Surrogate-model predictions

Task: estimate the surrogate HSE result for Ti on Ga's site next to interstitial Na in wurtzite GaN in P63mc (remark: shallow levels aren't counted).
Answer: (2+/+) double donor level above the valence band 2.33 eV